Machine-learning estimates, not calculations

FeNi3 (100)/PbSe (100) interface by ML-estimated r2SCAN+rVV10 (remark: this method failed a lab check: work of separation) → work of separation 2 J/m²
Na (100)/NbIr3 (110) interface by ML-estimated r2SCAN+rVV10 → work of separation 2 J/m²
Pd4Se (001)/HfW2 (110) interface by ML-estimated r2SCAN+rVV10 → work of separation 5.5 J/m²
TiRe (111)/Ir3Si (001) interface by ML-estimated r2SCAN+rVV10 → work of separation 5.8 J/m²
P6/mmm ZrB2(0001) on P63/mmc Zr(10-10) by ML-estimated r2SCAN+rVV10 → work of separation 7.8 J/m²
RuB2 (100)/Cu2HgSiTe4 (103) interface by ML-estimated r2SCAN+rVV10 (remark: this method failed a lab check: work of separation) → work of separation 1.5 J/m²
P63/m Nb3Te4(10-10) on I4/mmm TiGa3(112) by ML-estimated r2SCAN+rVV10 → work of separation 1.5 J/m²
HfMo2 (110)/NbO (110) interface by ML-estimated r2SCAN+rVV10 → work of separation 3.8 J/m²
Fm-3m YH2(110) on F-43m NbRuSb(110) by ML-estimated r2SCAN+rVV10 (remark: this method failed a lab check: work of separation) → work of separation 2.1 J/m²
P2/c ScNbO4(110) on R-3m Ca2PI(10-14) by ML-estimated r2SCAN+rVV10 → work of separation 0.8 J/m²
GaGeTe (0001)/Sr2PdO3 (001) interface by ML-estimated r2SCAN+rVV10 → work of separation 0.4 J/m²
LaCu2 (0001)/TaC (100) interface by ML-estimated r2SCAN+rVV10 → work of separation 2.3 J/m²
Fm-3m Pd(110) on Pm-3m TaIr3(100) by ML-estimated r2SCAN+rVV10 → work of separation 5.1 J/m²
Pm-3n Cr3Si(100) on P63/mmc MnSb(10-10) by ML-estimated r2SCAN+rVV10 → work of separation 2.9 J/m²
YP (100)/NdOCl (001) interface by ML-estimated r2SCAN+rVV10 (remark: this method failed a lab check: work of separation) → work of separation 0.8 J/m²
Nb (110)/YIr2 (110) interface by ML-estimated r2SCAN+rVV10 → work of separation 4.7 J/m²
Pd (110)/TiSi (001) interface by ML-estimated r2SCAN+rVV10 → work of separation 4 J/m²
PtSi (100)/SrHg (110) interface by ML-estimated r2SCAN+rVV10 → work of separation 2.2 J/m²
P4/mmm NbRu(110) on R3m NiS(11-20) by ML-estimated r2SCAN+rVV10 → work of separation 3.3 J/m²
Au (111)/Gd3BiO3 (001) interface by ML-estimated r2SCAN+rVV10 (remark: this method failed a lab check: work of separation) → work of separation 1.2 J/m²
Im-3m Ta(110) on P6/mmm TaB2(10-11) by ML-estimated r2SCAN+rVV10 → work of separation 4.5 J/m²
Pd4S (100)/CdP2 (100) interface by ML-estimated r2SCAN+rVV10 (remark: this method failed a lab check: work of separation) → work of separation 2.4 J/m²
ZrTe2 (0001)/TiO2 (101) (P4_2/mnm) interface by ML-estimated r2SCAN+rVV10 (remark: this method failed a lab check: work of separation) → work of separation 0.3 J/m²
Cu3Ge (001)/RbHoS2 (10-11) interface by ML-estimated r2SCAN+rVV10 (remark: this method failed a lab check: work of separation) → work of separation 0.7 J/m²
TiAl (110)/TeO2 (100) interface by ML-estimated r2SCAN+rVV10 (remark: this method failed a lab check: work of separation) → work of separation 3.9 J/m²
SiO2 (001) (I-42d)/ThO2 (111) interface by ML-estimated r2SCAN+rVV10 → work of separation 2.3 J/m²
Ca3PN (100)/Ba2SnO4 (001) interface by ML-estimated r2SCAN+rVV10 → work of separation 0.8 J/m²
HfRu (110)/ZrSi (010) interface by ML-estimated r2SCAN+rVV10 → work of separation 3.5 J/m²
CdSnP2 (110)/As2S3 (010) interface by ML-estimated r2SCAN+rVV10 → work of separation 0.3 J/m²
RuAl (100)/FeB (110) interface by ML-estimated r2SCAN+rVV10 → work of separation 5.4 J/m²
TaAs (101)/YVO4 (100) interface by ML-estimated r2SCAN+rVV10 (remark: this method failed a lab check: work of separation) → work of separation 1.3 J/m²
CoSi2 (110)/CaCO3 (21-34) interface by ML-estimated r2SCAN+rVV10 (remark: this method failed a lab check: work of separation) → work of separation 0.8 J/m²